Estimates from a network trained on simulations for possibly hypothetical materials.

According to ML-r2SCAN with spin–orbit coupling, monoclinic SrP₂SeO₈ (P2₁/c) has a valence-band spin-splitting coefficient α of 0.0000 eV Å.
According to ML-r2SCAN with spin–orbit coupling, ScInHfS5 (Pbcm) has a valence-band spin-splitting coefficient α of 0.0000 eV Å.